Estimates from a network trained on simulations for known or invented materials

We ran ML-HSE06 on ScY3Se6 (P21/m) and found that its high-frequency relative permittivity is 7.20.

We ran ML-r2SCAN and r2SCAN+rVV10 on orthorhombic Ga3Te2Se (Cmcm) and found that its high-frequency relative permittivity is 8.0.

We ran ML-r2SCAN on trigonal La2SnO5 (P-3m1) and found that its high-frequency relative permittivity is 4.24.

When rhombohedral Co10Ge3O16 (R-3m) is calculated with ML-HSE06, the high-frequency relative permittivity is 4.23.